Within ML-r²SCAN and HSE06, CrCsS (P2_13, no. 198) is found to have an ε_s of 9.5. Within ML-r²SCAN and HSE06, Ba3Bi2O8 (C2/m) is found to have an ε_s of 14.1. Within ML-r²SCAN+rVV10, Li2RaSn2Te4 (R-3m, no. 166) is found to have an ε_s of 52.0. Within ML-r²SCAN+U, with HSE06's ε∞, BaCaNiWO6 (F-43m, no. 216) is found to have an ε_s of 27.3.